Properties predicted by machine learning for possibly hypothetical materials (not first-principles results):

ML-r²SCAN gives NiBeAs in Pnma a predicted band gap of 0.00 eV. ML-r²SCAN+rVV10 predicts that GaAsO₃ in R3̄ has a bulk modulus B of 50.4 GPa. ML-HSE gives amorphous Al80Si14Ti6 oxide (remark: a learned potential made the glass) a predicted band gap including tail states of 4.58 eV. ML-r²SCAN predicts that Ca₂Ga₂Sn₂O₉ (calcium gallium tin oxide) in Pbcn has an average electron effective mass of 0.35 m_e. ML-r²SCAN with HSE06 band edges gives TiIr3 on GaN(0001) (remark: this method failed a lab check) an electron Schottky barrier of 1.17 eV. ML-r²SCAN+rVV10 predicts that Th(100) (Fm3̄m) deposited on Sc₅Si₃(101̄1) (P6₃/mcm) (remark: this method failed a lab check) has an interface separation energy of 2.42 J m⁻². ML-r²SCAN+rVV10 gives a-Sr₀.₅₁Si₀.₄₁Mg₀.₀₈O₁.₄₁ (remark: a learned potential made the glass) an energy of formation of -3.22 eV per atom. ML-r²SCAN predicts that Ca₄RhAg₅ intermetallic in C2/m has a plasma energy of 3.73 eV. ML-r²SCAN gives a neutral V_Eu center in Eu₃Sc₂O₇ (europium scandium oxide) in Cmc2₁ (Eu-rich) an energy of formation of 5.89 eV. ML-HSE predicts that a (001)-oriented Ba₃CdZnSc₂As₂O₅ surface in I4̄m2 (from the bulk band edges) has an ionization energy of 2.23 eV. ML-r²SCAN+rVV10 gives ZrHSbBr in R3m a plasma energy of 3.44 eV. ML-r²SCAN gives LaIr₄Ge₂ (lanthanum iridium germanide) in P4₂/mnm a plasma energy of 3.21 eV. ML-HSE06 with spin–orbit coupling gives a MgSe₀.₅₆₂₅S₀.₄₃₇₅/Ga₀.₆₈₇₅Al₀.₃₁₂₅As heterostructure, (001) orientation, at the in-plane lattice constant of Hg₀.₅₆₂₅Zn₀.₄₃₇₅Se (remark: this method failed a lab check) a VBM of the first layer relative to the second layer of -1.93 eV. ML-r²SCAN+U predicts that Li4FeCr3O8 in P212121 (at 300 K) has a lattice thermal conductivity without isotope scattering of 7.6 W m⁻¹ K⁻¹. ML-r²SCAN+rVV10 gives Cs₂BaNaGaBr₇ in Cm an average electron effective mass of 3.2 m_e. ML-r²SCAN+rVV10 gives the Ir(100)–1L α-In₂Se₃ (octahedral In down) interface a work of separation without relaxation of 3.50 J m⁻². ML-r²SCAN+U gives Fe₂(O₂)(Se₂O₇) in C2/c a ΔE_f of -1.11 eV per atom. ML-r²SCAN+rVV10 predicts that amorphous In58Zn30Ni12 oxide (remark: a learned potential made the glass) has an energy of formation of -1.69 eV per atom. ML-r²SCAN predicts that Lu₄Th₃Si₉S₂O₃₆ in P1̄ (remark: without LO-TO splitting) has a top zone-centre optical mode of 1239 cm^-1. ML-r²SCAN predicts that NaLu9MgPd7 in Pm has a ρ(300 K) of 36.8 uOhm cm. ML-r²SCAN gives a neutral V_Pt center in Gd₂ZnPtO₆ (gadolinium zinc platinum oxide) in P2₁/c (Pt-rich) an energy of formation of 5.55 eV. an ML model of a dielectric-dependent hybrid with spin–orbit coupling gives a PbTiO₃/BaSnO₃ heterostructure, (001) orientation, at the in-plane lattice constant of SrTiO₃ (remark: this method failed a lab check) a CBM of the second layer relative to the first layer of -0.38 eV. ML-r²SCAN predicts that NbMoAl intermetallic in P6̄2m has a plasma energy of 2.51 eV. ML-r²SCAN predicts that Ir₃ZnAl₂ intermetallic in P4/mmm has a shear modulus of 132 GPa. ML-r²SCAN+rVV10 gives AgAlTeSe in Cc (at 300 K) a lattice thermal conductivity without isotope scattering of 0.93 W m⁻¹ K⁻¹. ML-r²SCAN gives amorphous Nb55Sb30Hf15 oxide (remark: a learned potential made the glass) a static k value of 19.4. ML-r²SCAN+rVV10 predicts that AgBiRuO₄ (silver bismuth ruthenium oxide) in P4/nmm has a predicted band gap of 0.00 eV. ML-r²SCAN+rVV10 gives LaPuGeO6 in P312 a predicted band gap of 1.23 eV. ML-r²SCAN+rVV10 with HSE06 band edges predicts that PbTi₃O₇(001) (P2₁/m) with an AlN(101̄0) (P6₃mc) overlayer has a VBM of the film relative to the substrate of 0.14 eV. ML-HSE gives a Nb_Hf center in Lu₄Hf₃O₁₂ (lutetium hafnium oxide) in P1̄ (remark: further charges may be stable) a (0/-1) thermodynamic transition level above the valence band edge of 4.82 eV. ML-r²SCAN gives a-Ta₀.₄₆Y₀.₂₉Si₀.₁₉Ti₀.₀₆O₂.₀₈₅ (remark: a learned potential made the glass) a predicted band gap including tail states of 3.66 eV. ML-r²SCAN predicts that Mg₀.₄₂Zr₀.₂₅Ti₀.₂₁B₀.₁₂ metallic glass (remark: a learned potential made the glass) has an energy of formation of 0.05 eV per atom.